Task: estimate the ML-HSE06+SOC result for a GaAs$_{1-x}$Sb$_{x}$ (x = 0.6875)/InP heterostructure, strained to In$_{0.125}$Al$_{0.875}$As (001) (remark: this method failed a lab check).
Answer: E$_{c}$(InP) - E$_{c}$(GaAs$_{0.3125}$Sb$_{0.6875}$) -0.36 eV

Task: estimate the ML-r2SCAN+rVV10 result for a two-layer CrP$_{2}$S$_{7}$ slab (remark: this method failed a lab check).
Answer: W$_{sep}$ 0.222 J/m2